Surrogate-model predictions

{"compound": "cubic Ca(111) on top of hexagonal Hf2S(0001)", "method": "estimated r²SCAN+rVV10", "separation work [J/m²]": 2.6}
{"compound": "cubic RbBr(100) on top of cubic SrS(100)", "method": "estimated r²SCAN+rVV10", "separation work [J/m²]": 0.2}
{"compound": "orthorhombic BiGaO3(001) on top of rhombohedral Sr3V2O8(01-12)", "method": "estimated r²SCAN+rVV10", "separation work [J/m²]": 0.8}
{"compound": "hexagonal NbGe2(0001) on top of hexagonal Na3P(10-10)", "method": "estimated r²SCAN+rVV10", "remark": "this method failed a lab check: work of separation", "separation work [J/m²]": 1.1}
{"compound": "hexagonal Ti2GaC(0001) on top of tetragonal Pt2Si(100)", "method": "estimated r²SCAN+rVV10", "separation work [J/m²]": 4.7}
{"compound": "I-42d AgInS2(101) on R3m GeTe(11-20)", "method": "estimated r²SCAN+rVV10", "separation work [J/m²]": 0.5}
{"compound": "Pnma SrRuO3(100) on Pnma Sb2Se3(100)", "method": "estimated r²SCAN+rVV10", "remark": "this method failed a lab check: work of separation", "separation work [J/m²]": 0.9}
{"compound": "P6/mmm SrPd5(10-10) on Fd-3m SrPd2(100)", "method": "estimated r²SCAN+rVV10", "separation work [J/m²]": 2.7}
{"compound": "tetragonal CoGa3(111) on top of hexagonal MgTe(10-10)", "method": "estimated r²SCAN+rVV10", "remark": "this method failed a lab check: work of separation", "separation work [J/m²]": 0.8}
{"compound": "film of TiN(001) on X1 oxyorthosilicate-structured La2SiO5(−101)", "method": "estimated r²SCAN+rVV10", "remark": "this method failed a lab check: a work of adhesion's change between two substrates", "ideal work of separation (W_sep) [J/m²]": 1}
{"compound": "cubic ScNiSb(110) on top of tetragonal Cu2ZnSiTe4(110)", "method": "estimated r²SCAN+rVV10", "separation work [J/m²]": 1.2}
{"compound": "cubic K(110) on top of hexagonal Ho(0001)", "method": "estimated r²SCAN+rVV10", "separation work [J/m²]": 0.7}